ML estimates (not first-principles results):

Formula	Symmetry	Case	Functional	Result
Ca4Te3S	Pmmm, No. 47	300 K	ML-r2SCAN+rVV10	frequency below which heat is carried (50%) 44 cm-1
Y2MgPt3Zn4	P-4m2, No. 115	-	ML-r2SCAN meta-GGA	predicted band gap with spin-orbit coupling 0.0 eV